# Output of a DFT surrogate

We ran ML-DFT-r2SCAN on MgCrPRh2Se5 in P2_13 (at 300 K) and found that its cutoff frequency for 50% of the phonon heat transport is 49.1 cm-1.

We ran ML-DFT-r2SCAN on La2YInCuC7 in P4/nmm and found that its luminous transmittance of a 10 nm thick film is 57.1 %.

We ran ML-DFT-r2SCAN on Ag5AuGa6 in C2/m and found that its Im ε_inter at ħω = 1.25 eV is 33.3.

When Mo2GaC(0001) on top of AlN(10-10) is calculated with ML-r2SCAN+rVV10 with HSE06 band edges (remark: this method failed a lab check), the φBp is 3.02 eV.

When LiBeN in P2_1/c is calculated with ML-DFT-r2SCAN, the polaron binding energy for electrons is 122 meV.

We ran ML-r2SCAN+rVV10 on amorphous B0.62Pt0.28C0.1 (1.925 g/cm3) (remark: a learned potential made the glass; the potential biases the coordination) and found that its mean coordination number (MCN) is 5.6.

We ran ML-DFT-r2SCAN on Si4CN4 in Pna2_1 and found that its largest phonon DOS gap is 37 cm-1.

We ran ML-r2SCAN+rVV10 with HSE06 band edges on Fe4N(111) on top of KAgO(110), fit 2 (remark: this method failed a lab check) and found that its φBp is 2.35 eV.

We ran ML-r2SCAN+rVV10 on RhSeF in C2/m and found that its F_vib including zero-point energy at 200 K is 24.3 meV/atom.

When K5NO4F2 in Cm is calculated with ML-r2SCAN shifted to the HSE06 gap, the RI at 589 nm is 1.50.

When Tl2Pb2Te3 in C2/m is calculated with ML-r2SCAN+rVV10 shifted to the HSE06 gap, the maximum theoretical PV efficiency for a 0.5-micrometer-thick absorber (direct absorption only) is 16.0 %.

We ran ML-DFT-r2SCAN on Sb2Ru2Al2P in C2/m and found that its average sound velocity is 3.29 km/s.

We ran ML-DFT-r2SCAN on Ti4Al2Tc2IrPt in C2/m and found that its absorption cross section per particle volume (C_abs/V) for a small sphere immersed in water, 700 to 1350 nm is 3.15 μm²/μm³.

When SnO2(100)/Sr2Si(100) is calculated with ML-r2SCAN+rVV10 with HSE06 band edges, the conduction band offset Ec(SnO2) − Ec(Sr2Si) is -1.28 eV.

When Y3InS6 in Cc is calculated with ML-DFT-r2SCAN, the refractive index (RI) is 2.51.

When LiCrS2 in P6_3mc is calculated with ML-r2SCAN+rVV10 and r2SCAN, the hole polaron coupling constant (Froehlich alpha) is 1.55.

When a neutral boron vacancy in TiFeB4 in Pbam (B-rich) is calculated with ML-DFT-r2SCAN, the change in net magnetisation is 0.00 Bohr magnetons.

We ran ML-DFT-r2SCAN on Li4SrMgSi2O8 in Pbcm and found that its splitting between the lowest and second-lowest conduction bands is 0.68 eV.

We ran ML-r2SCAN+rVV10 on Fr2TaO3F in I4mm and found that its predicted minimum vertical band gap in the presence of SOC is 3.52 eV.

When MgNi2Fe(PO4)3 in Imma is calculated with ML-r2SCAN+U and PBEsol+U, the intensity of the strongest IR band is 2357 km/mol.

When Ni3Cu2As in Cmmm is calculated with ML-DFT-r2SCAN, the real dielectric function ε1(633 nm) is -5.7.

We ran ML-DFT-HSE06 on Rb3ZrTeI5 in Cmmm and found that its predicted smallest direct band-gap energy Eg,dir is 2.23 eV.

We ran ML-DFT-r2SCAN on Y3Mg3NiAlAg in P-6 and found that its luminous transmittance of a 10 nm thick film is 25.1 %.

We ran ML-DFT-r2SCAN on CaMnCu in Cm and found that its reflectance at 450 nm is 51.8 %.

We ran ML-r2SCAN+rVV10 on Cs2NaCuCl6 in Fm-3m and found that its elastic modulus is 39.4 GPa.

When Cs2BaI4 in Fm-3 is calculated with ML-DFT-HSE06, the predicted minimum vertical band gap in the presence of SOC is 4.58 eV.

When LaRh4Al5 in P4/mmm is calculated with ML-DFT-r2SCAN, the absorption cross section per particle volume (C_abs/V) for a small sphere immersed in water, 700 to 1350 nm is 5.49 μm²/μm³.

We ran ML-DFT-r2SCAN on Mg2Pd5Al in Pbam and found that its Im ε_inter at ħω = 1.25 eV is 40.2.

We ran ML-r2SCAN with HSE06's shift on amorphous Ta0.51La0.3Zr0.19O2.1 (remark: a learned potential made the glass; this method failed a lab check) and found that its refractive index at a wavelength of 633 nm is 2.098.

When K2Na2CaMgCl8 in Pbam (at 300 K) is calculated with ML-r2SCAN+U, the lattice thermal conductivity including grain-boundary scattering (100 nm grains) is 0.80 W/m-K.

We ran ML-DFT-r2SCAN on CrSbS in P2_13 (at 300 K) and found that its heat-capacity-weighted phonon–phonon linewidth in per cent of frequency is 0.51.

We ran ML-DFT-r2SCAN on La10In7CuSe14S5 in C2/m and found that its universal anisotropy is 0.73.